Estimates, from a fitted model

# ML-estimated volume per atom [Å³]; ML-estimated point of fusion [kelvin]; ML-estimated Vickers hardness [gigapascals]; ML-estimated formation enthalpy [eV/atom]
Rb2ZrPd3S6: 23.6 1180 2.0 -1.06
Gd2FeS2O6: 13.80 1450 5.9 -2.49
K2N4O7: 15.24 478 0.69 -0.74
Na2Ga0.4In1.6Sb3: 29.8 800 1.6 -0.32
Re7Nb2.7Pt0.3: 15.65 2643 10 -0.12
IGaNi: 22.9 879 2.4 -0.41
BP4S4N2Al2F4: 18.96 707 2.7 -1.38
Rb2SmCrTeO6: 16.48 1562 4.8 -2.30
BaCdPO4F [P2_12_12_1]: 14.03 1568 3.7 -2.81
BH4C6IF2 [P-1]: 13.50 487 1.8 -0.38
Cs2ZrPt3S6: 25.7 1318 2.1 -1.05
Pb3SbN: 25.4 740 1.7 0.04
YEr2Cu2Se2O4: 15.43 1844 4.6 -2.63
NaHoBeF6: 12.44 1047 2.8 -3.86
YAl2Co3: 14.63 1649 9 -0.46
SrZrH4O2F6: 11.08 732 2.3 -2.77